Neural-network predictions (not simulated directly)

Calculations on H_{i} in lanthanum scandium selenide (LaSc3Se6) (space group P21/m) (growth conditions most conducive to defect formation) with ML-r²SCAN with HSE06 band edges (remark: further charges may be stable) yield a formation energy with Fermi level in mid gap of 1.34 eV. With ML-r²SCAN+rVV10, we obtain for amorphous As9P91 (remark: a learned potential made the glass) a density of 2.81 g/cm³. Calculations on SrErScCu6S7 (space group Cmcm) with ML-HSE06 (remark: 4f levels left out) yield an estimated band gap of 2.14 eV. Calculations on the boron phosphide (110)/ErGa3 interface with ML-r²SCAN with HSE06 band edges (remark: this method failed a lab check; 4f levels left out) yield an electron barrier of 1.42 eV.